Machine-learning estimates, not calculations

According to estimated r²SCAN+rVV10, tetragonal In (101) grown on hexagonal Pd<sub>2</sub>Si (11-21) has an ideal work of separation (W<sub>sep</sub>) of 1.84 J/m^2.